# A fitted model's guesses for materials that may not exist

Crystal, Symmetry, Case, Functional, Remark, Result
Sr0.5Pb0.5Hf0.75Ge0.25O3/SrZr0.25Sn0.75O3 on PbZr0.25Sn0.75O3(001), -, -, an ML model of a dielectric-dependent hybrid + SOC, this method failed a lab check, band offset CBM(SrZr₀.₂₅Sn₀.₇₅O₃) − CBM(Sr₀.₅Pb₀.₅Hf₀.₇₅Ge₀.₂₅O₃) -0.37 eV
Ba₃OSb₄(010), P2₁/c, from the bulk band edges, ML-HSE06, -, ionization potential 3.41 eV
BaO₂₄P₆Ti₄, R3̄, -, ML-r²SCAN, without LO-TO splitting, highest-frequency Γ mode without LO–TO splitting 1229 1/cm
amorphous Hf36Te30Ta22Nb12 oxide, -, -, ML-r²SCAN, a learned potential made the glass, static dielectric constant 18.3